Approximate values from a learned model for possibly hypothetical materials.

ML-r2SCAN+rVV10 gives AcAgTeSe in R-3m, #166 a hole mass of 1.16 m_e.

ML-r2SCAN+rVV10 gives Ba6N3HCl2 in P-3m1, #164 a hole mass of 2.51 m_e.